Surrogate-model predictions

According to ML-HSE06, a nearest-neighbor pair of a Li atom at an interstitial site and a missing N atom in cubic BN has a binding energy with pair and constituents neutral of 4.76 eV.

At the ML-HSE06 level, the O monovacancy paired with Nb substituting for Hf at nearest-neighbour distance in polar orthorhombic HfO2 shows a binding energy (positive if they attract) (Fermi level at the conduction band's bottom) of 0.59 eV.